Surrogate-model predictions for known or invented materials (not calculations).

rhenium diboride-structured ReB2(10−10) covered by Pd(111) by ML-r2SCAN+rVV10 (remark: this method failed a lab check) -> work of separation W_sep 4.72 J m⁻²
Zn9BRh3 in P1 by ML-r²SCAN -> room-temperature resistivity 34.6 uOhm cm
hexagonal mercury ferrite (HgFe2O4) in P6_3, (0001) face by ML-r²SCAN -> specific surface energy 0.76 J m⁻²
CaSnO3/SrTiO3 heterojunction, pseudomorphic on Ba0.5Pb0.5TiO3(001) by an ML model of a dielectric-dependent hybrid + spin-orbit coupling (remark: this method failed a lab check) -> barrier height for electrons going from CaSnO3 to SrTiO3 -0.46 eV
rhombohedral ordered CdSe0.25S0.75 in R3m, Co dopant on a Cd site (Co(Cd)) by ML-r2SCAN+rVV10 with HSE06 band edges (remark: further charges may be stable) -> (0/-1) acceptor level above the valence band 2.10 eV
amorphous Te68Ge32 oxide by ML-r²SCAN (remark: a learned potential made the glass) -> static k value 15.9
Sr3La2UN6 in C2/m by ML-r²SCAN -> mh* 1.32 m0
tetragonal zinc silicon arsenide (ZnSiAs2) in I-42d by ML-r2SCAN+rVV10 -> mh* 0.35 m0
cubic CaCd7Te8 (calcium cadmium telluride) in F-43m, evaluated at temperature T = 300 K by ML-r²SCAN -> isotopically pure lattice thermal conductivity 2.36 W m-1 K-1
monoclinic intermetallic TmZn11Ga in C2/m, Ga_Zn + Zn_Ga antisite pair, charge: 0 by ML-r²SCAN -> antisite pair formation energy (nearby sites) -0.04 eV
SCGO (SrGa3Cr9O19) by ML-r2SCAN+U -> G-modulus 98 GPa
trigonal Sr2Y2O5 (strontium yttrium oxide) in P-3m1 by ML-r²SCAN -> compression modulus 111 GPa